Surrogate-model predictions

estimated HSE06 predicts that a substitutional F impurity at the N site next to a substitutional As impurity at the N site in hexagonal gallium(III) nitride has a binding energy of the complex (Fermi energy at mid-gap, positive = bound) of 0.21 eV.
ML-predicted HSE06 gives a substitutional Sr impurity at the Al site next to a substitutional C impurity at the N site in wurtzite aluminum nitride [P6₃mc, #186] a binding energy of the complex (C_N× + Sr_Al× ⇌ (C_N–Sr_Al)×, positive = bound) of 1.25 eV.
ML-predicted HSE06 predicts that Ca on Hf's site next to interstitial Fe in monoclinic HfO2 [P21/c] has a binding energy of the complex (Ca_Hf′ + Feᵢ••• ⇌ (Ca_Hf–Feᵢ)••, positive = bound) of 2.36 eV.
estimated HSE06 gives the Cl interstitial next to the C self-interstitial in 4H-silicon carbide [P6₃mc, #186] a binding energy of the complex (Cᵢ• + Clᵢ• ⇌ (Cᵢ–Clᵢ)••, positive = bound) of 0.8 eV.